# Approximate values from a learned model for materials that may not exist (not simulated directly)

formula & symmetry & functional & remark & spin polarisation of current [%] \\
\hline
ScMn5Al2IrPd2 & P-3m1, #164 & ML-r2SCAN & - & 18 \\
Na3Np2HfS6 & C2/m, #12 & ML-r²SCAN+rVV10 & - & 70 \\
Ti5InIr7Pt3 & P-4m2, #115 & ML-r2SCAN & - & 9 \\
Mo3Mn3B4 & Amm2, #38 & ML-r2SCAN & - & -14 \\
Ca3Ce2UN6 & C2/m, #12 & ML-r2SCAN & - & 98 \\
MgFe15Ni2Pb12O45 & I4/mmm & ML-r²SCAN+U & - & 30 \\
TiNpMn & Imma, #74 & ML-r2SCAN & - & -7 \\
AlWCo2 & Fm-3m, #225 & ML-r2SCAN & - & 86 \\
V2CoPt6 & Fmmm, #69 & ML-r2SCAN & - & -3 \\
Ni5Tb2Zn2 & C2/m, #12 & ML-r2SCAN & 4f moments left out & 13 \\
CrMnPtZr & F-43m, #216 & ML-r2SCAN & - & 28 \\
Mo3CoB3 & Cmcm & ML-r2SCAN & - & -8 \\
Zr3FeMn8 & Pbam & ML-r2SCAN & - & 10 \\
SrCa7Mn6Fe2O22 & P1, #1 & ML-r²SCAN+U & - & 99 \\
Ni2Ge2Pd3Pt12 & P-1, #2 & ML-r2SCAN & - & 20 \\
MnVFe15Co3 & R3m, #160 & ML-r2SCAN & - & 62 \\
V3Br8 & R-3m, #166 & ML-r²SCAN+U+rVV10 & - & 100 \\
Ba4CaLaFe6O16 & R3m & ML-r²SCAN+U & - & 66 \\
Sr3NiCu2O9 & P-3m1 & ML-r²SCAN+U & - & 3 \\
CeN4 & P4/mbm, #127 & ML-r2SCAN & - & -1 \\
FeZn4Pt3 & Pmmn, #59 & ML-r2SCAN & - & 42 \\
VCo4Ga & F-43m, #216 & ML-r2SCAN & - & 7 \\
MoPt6Ag & P4/mmm & ML-r2SCAN & - & 10 \\
YCaFe4 & F-43m, #216 & ML-r2SCAN & - & 40 \\
Sc5Cu2Zn & I4/mcm, #140 & ML-r2SCAN & - & -5 \\
Ca3La5Cr10Cu4Ni8 & P-43m, #215 & ML-r2SCAN & - & 0 \\
IrAu & R-3m, #166 & ML-r2SCAN & - & 11 \\
Ca4CoSn3 & Pmm2, #25 & ML-r2SCAN & - & 14 \\
BaTaFeTe3 & P-43m, #215 & ML-r²SCAN+rVV10 & - & -93 \\
AsRu2Pt2Rh & P-3m1, #164 & ML-r2SCAN & - & 7 \\
Ca6Mn3Fe3Pd2 & P3, #143 & ML-r2SCAN & - & 23 \\
Ce2Hf18NpSc2C4N24 & Cm, #8 & ML-r2SCAN & - & -6 \\